# ML estimates for possibly hypothetical materials

ML-r2SCAN+rVV10 run on stack of two VSe3 monolayers (remark: this method failed a lab check) finished: reversible work of separation per unit interface area = 0.369 J m-2
ML-r2SCAN+rVV10 run on bilayer HgBr4 (remark: this method failed a lab check) finished: reversible work of separation per unit interface area = 0.238 J m-2
ML-r2SCAN+rVV10 run on bilayer Sr2CuO2Br2 (remark: this method failed a lab check) finished: reversible work of separation per unit interface area = 0.297 J m-2
ML-r2SCAN+rVV10 run on stack of two VAgAs2S6 monolayers (remark: this method failed a lab check) finished: reversible work of separation per unit interface area = 0.288 J m-2
ML-r2SCAN+rVV10 run on stack of two NiTe monolayers (remark: this method failed a lab check) finished: reversible work of separation per unit interface area = 0.607 J m-2
ML-r2SCAN+rVV10 run on bilayer La2I5 (remark: this method failed a lab check) finished: reversible work of separation per unit interface area = 0.222 J m-2
ML-r2SCAN+rVV10 run on stack of two CoO2 monolayers (remark: this method failed a lab check) finished: reversible work of separation per unit interface area = 0.376 J m-2
ML-r2SCAN+rVV10 run on stack of two NbBi2Te3 monolayers (remark: this method failed a lab check) finished: reversible work of separation per unit interface area = 0.341 J m-2
ML-r2SCAN+rVV10 run on stack of two VSe2Cl2 monolayers (remark: this method failed a lab check) finished: reversible work of separation per unit interface area = 0.232 J m-2
ML-r2SCAN+rVV10 run on stack of two ScNRb3F3 monolayers (remark: this method failed a lab check) finished: reversible work of separation per unit interface area = 0.362 J m-2
ML-r2SCAN+rVV10 run on stack of two TaPd2S3 monolayers (remark: this method failed a lab check) finished: reversible work of separation per unit interface area = 0.384 J m-2
ML-r2SCAN+rVV10 run on bilayer MnTe2 (remark: this method failed a lab check) finished: reversible work of separation per unit interface area = 0.384 J m-2
ML-r2SCAN+rVV10 run on stack of two MoO2F2 monolayers (remark: this method failed a lab check) finished: reversible work of separation per unit interface area = 0.297 J m-2
ML-r2SCAN+rVV10 run on stack of two CaPtTe4 monolayers (remark: this method failed a lab check) finished: reversible work of separation per unit interface area = 0.399 J m-2
ML-r2SCAN+rVV10 run on stack of two CuInS2Te6 monolayers (remark: this method failed a lab check) finished: reversible work of separation per unit interface area = 0.346 J m-2
ML-r2SCAN+rVV10 run on stack of two (IO)2SeO4 monolayers (remark: this method failed a lab check) finished: reversible work of separation per unit interface area = 0.385 J m-2
ML-r2SCAN+rVV10 run on bilayer KF(H2O)2 (remark: this method failed a lab check) finished: reversible work of separation per unit interface area = 0.563 J m-2
ML-r2SCAN+rVV10 run on As2S3 bilayer (space group No. 2) (remark: this method failed a lab check) finished: reversible work of separation per unit interface area = 0.261 J m-2
ML-r2SCAN+rVV10 run on stack of two Pd2TlS3 monolayers (remark: this method failed a lab check) finished: reversible work of separation per unit interface area = 0.501 J m-2
ML-r2SCAN+rVV10 run on stack of two TaCoSe4 monolayers (remark: this method failed a lab check) finished: reversible work of separation per unit interface area = 0.345 J m-2
ML-r2SCAN+rVV10 run on stack of two AgC2Se2O6F6 monolayers (remark: this method failed a lab check) finished: reversible work of separation per unit interface area = 0.195 J m-2
ML-r2SCAN+rVV10 run on bilayer CuAlP2Se6 (remark: this method failed a lab check) finished: reversible work of separation per unit interface area = 0.270 J m-2
ML-r2SCAN+rVV10 run on stack of two AsCu2S4 monolayers (remark: this method failed a lab check) finished: reversible work of separation per unit interface area = 0.349 J m-2
ML-r2SCAN+rVV10 run on stack of two Sb2Se6I monolayers (remark: this method failed a lab check) finished: reversible work of separation per unit interface area = 0.287 J m-2
ML-r2SCAN+rVV10 run on bilayer AsOSb (remark: this method failed a lab check) finished: reversible work of separation per unit interface area = 0.328 J m-2
ML-r2SCAN+rVV10 run on stack of two TaMn2Te3 monolayers (remark: this method failed a lab check) finished: reversible work of separation per unit interface area = 0.333 J m-2
ML-r2SCAN+rVV10 run on stack of two GaTe monolayers (remark: this method failed a lab check) finished: reversible work of separation per unit interface area = 0.232 J m-2
ML-r2SCAN+rVV10 run on stack of two MgAl2Se4 monolayers (remark: this method failed a lab check) finished: reversible work of separation per unit interface area = 0.234 J m-2
ML-r2SCAN+rVV10 run on stack of two LiClO2 monolayers (remark: this method failed a lab check) finished: reversible work of separation per unit interface area = 0.285 J m-2
ML-r2SCAN+rVV10 run on bilayer Pt2TlS3 (remark: this method failed a lab check) finished: reversible work of separation per unit interface area = 0.486 J m-2
ML-r2SCAN+rVV10 run on TiCl3 bilayer (space group No. 151) (remark: this method failed a lab check) finished: reversible work of separation per unit interface area = 0.187 J m-2
ML-r2SCAN+rVV10 run on stack of two CaBi2Se6 monolayers (remark: this method failed a lab check) finished: reversible work of separation per unit interface area = 0.322 J m-2